At the ML-r2SCAN+rVV10 with HSE06 band edges level, Fm-3m CaS(100) on P-3m1 Er2O2Se(0001), fit 3 (remark: 4f levels left out) shows a barrier height for electrons going from Er2O2Se to CaS of -0.37 eV.
At the ML-r2SCAN+rVV10 with HSE06 band edges level, BaS(100) [Fm-3m]/Ge(110) [Fd-3m], fit 2 shows a barrier height for electrons going from Ge to BaS of 0.11 eV.
At the ML-r2SCAN+rVV10 with HSE06 band edges level, ZnF2(101) [P4_2/mnm]/CaO(100) [Fm-3m] shows a barrier height for electrons going from CaO to ZnF2 of -1.91 eV.
At the ML-r2SCAN+rVV10 with HSE06 band edges level, Xe(100) [Fm-3m]/ZnGa2O4(110) [Fd-3m] shows a barrier height for electrons going from ZnGa2O4 to Xe of 2.75 eV.
At the ML-r2SCAN+rVV10 with HSE06 band edges level, GeO2(10-10) [P3_121]/MgBe2N2(0001) [P-3m1] shows a barrier height for electrons going from MgBe2N2 to GeO2 of -2.56 eV.
According to ML-r2SCAN+rVV10 with HSE06 band edges, Pnnm In4Te3(010) on Fm-3m SrF2(110) has a barrier height for electrons going from SrF2 to In4Te3 of -3.16 eV.
According to ML-r2SCAN+rVV10 with HSE06 band edges, ScAlN2(010) [Pmc2_1] [wurtzite (10-10)]/ScAlN2(110) [Pmc2_1] [wurtzite (10-10)], fit 2 has a barrier height for electrons going from the substrate to the film of 0.17 eV.
According to ML-r2SCAN+rVV10 with HSE06 band edges, PbS(100) [Fm-3m]/HfO2(110) [Fm-3m] has a barrier height for electrons going from HfO2 to PbS of -2.39 eV.
According to ML-r2SCAN+rVV10 with HSE06 band edges, P-421m BaTe3(100) on P-6m2 InSe(0001) has a barrier height for electrons going from InSe to BaTe3 of 0.17 eV.
At the ML-r2SCAN+rVV10 with HSE06 band edges level, FeSe2(010) [Pnnm]/CaZn2As2(10-11) [P-3m1] shows a barrier height for electrons going from CaZn2As2 to FeSe2 of -0.11 eV.
At the ML-r2SCAN+rVV10 with HSE06 band edges level, AlAs(110) [F-43m]/MgF2(110) [P4_2/mnm] shows a barrier height for electrons going from MgF2 to AlAs of -1.39 eV.
At the ML-r2SCAN+rVV10 with HSE06 band edges level, BaZnOS(010) [Cmcm]/SrGd2O4(001) [Pnma] (remark: 4f levels left out) shows a barrier height for electrons going from SrGd2O4 to BaZnOS of -1.16 eV.
At the ML-r2SCAN+rVV10 with HSE06 band edges level, I4/mmm Ca4P2O(001) on Pnma YAlO3(110) shows a barrier height for electrons going from YAlO3 to Ca4P2O of -1.62 eV.
According to ML-r2SCAN+rVV10 with HSE06 band edges, Fm-3m NaBr(100) on Ima2 Ba2In2O5(100) has a barrier height for electrons going from Ba2In2O5 to NaBr of 1.13 eV.
According to ML-r2SCAN+rVV10 with HSE06 band edges, I-42m Cu2CdSnS4(001) on P63/mmc MoTe2(0001) has a barrier height for electrons going from MoTe2 to Cu2CdSnS4 of -0.06 eV.
At the ML-r2SCAN+rVV10 with HSE06 band edges level, CdCN2(01-12) [R-3m]/In2O3(110) [Ia-3] shows a barrier height for electrons going from In2O3 to CdCN2 of 2.41 eV.
According to ML-r2SCAN+rVV10 with HSE06 band edges, Fm-3m NaCl(100) on Pm-3m BaSnO3(100) has a barrier height for electrons going from BaSnO3 to NaCl of 3.65 eV.
According to ML-r2SCAN+rVV10 with HSE06 band edges, LiO(10-12) [P6_3/mmc]/CdTe(110) [F-43m] has a barrier height for electrons going from CdTe to LiO of 1.78 eV.
At the ML-r2SCAN+rVV10 with HSE06 band edges level, Fm-3m SrF2(110) on P42/mnm GeO2(101) shows a barrier height for electrons going from GeO2 to SrF2 of 3.18 eV.
According to ML-r2SCAN+rVV10 with HSE06 band edges, C2/c SrSiO3(10-1) on Ia-3 Lu2O3(100) has a barrier height for electrons going from Lu2O3 to SrSiO3 of -0.44 eV.
According to ML-r2SCAN+rVV10 with HSE06 band edges, P4mm PbTiO3(100) on I-43m Li3NbO4(100) has a barrier height for electrons going from Li3NbO4 to PbTiO3 of -1.13 eV.
At the ML-r2SCAN+rVV10 with HSE06 band edges level, CaS(100) [Fm-3m]/OsSi(110) [P2_13] shows a barrier height for electrons going from OsSi to CaS of 0.44 eV.
At the ML-r2SCAN+rVV10 with HSE06 band edges level, SrHfO3(010) [Pnma]/CaS(100) [Fm-3m], fit 2 shows a barrier height for electrons going from CaS to SrHfO3 of 0.36 eV.
According to ML-r2SCAN+rVV10 with HSE06 band edges, ZnSnAs2(100) [I-42d]/Mg3P2(100) [Ia-3] has a barrier height for electrons going from Mg3P2 to ZnSnAs2 of -0.51 eV.
According to ML-r2SCAN+rVV10 with HSE06 band edges, CaSc2O4(001) [Pnma]/SnS2(0001) [P-3m1] has a barrier height for electrons going from SnS2 to CaSc2O4 of 3.48 eV.
At the ML-r2SCAN+rVV10 with HSE06 band edges level, AgAlTe2(101) [I-42d]/SrTiO3(100) [Pm-3m] shows a barrier height for electrons going from SrTiO3 to AgAlTe2 of 1.16 eV.
According to ML-r2SCAN+rVV10 with HSE06 band edges, KCl(110) [Fm-3m]/Ca3BiN(110) [Pm-3m] has a barrier height for electrons going from Ca3BiN to KCl of 0.08 eV.
At the ML-r2SCAN+rVV10 with HSE06 band edges level, Fm-3m Rb2Se(110) on Pnma YScO3(100) shows a barrier height for electrons going from YScO3 to Rb2Se of -2.18 eV.
According to ML-r2SCAN+rVV10 with HSE06 band edges, Fm-3m Li2Te(110) on Pm-3m TlBr(110) has a barrier height for electrons going from TlBr to Li2Te of 1.93 eV.
According to ML-r2SCAN+rVV10 with HSE06 band edges, P42/mnm SnO2(100) on Pm-3m SrZrO3(110) has a barrier height for electrons going from SrZrO3 to SnO2 of -2.39 eV.
According to ML-r2SCAN+rVV10 with HSE06 band edges, Na3OCl(100) [Pm-3m]/GeSb2Te4(0001) [R-3m] has a barrier height for electrons going from GeSb2Te4 to Na3OCl of 2.23 eV.
According to ML-r2SCAN+rVV10 with HSE06 band edges, BaS3(100) [P-42_1m]/SrZrN2(10-14) [R-3m] has a barrier height for electrons going from SrZrN2 to BaS3 of 0.14 eV.